AlGaAs2(100) [zincblende (110)]/BaSnO3(100) stack, fit 3; ML-r2SCAN+rVV10 with HSE06 band edges; Ev(film) - Ev(substrate) 2.60 eV
CaNb2O6(010)/Al2TiO5(010) stack; ML-r2SCAN+rVV10 with HSE06 band edges; Ev(film) - Ev(substrate) -0.25 eV